Machine-learning estimates, not calculations

Compound & Functional & Work per unit area to separate the interface into two free surfaces [J/m²] \\
\hline
Ti$_{2}$GaC(10$\bar{1}$0)/Nb$_{3}$B$_{4}$(001) stack & ML-r2SCAN+rVV10 & 4.17 \\
Ta$_{2}$AlC(0001)/YPd$_{3}$(110) stack & ML-r2SCAN+rVV10 & 4.45 \\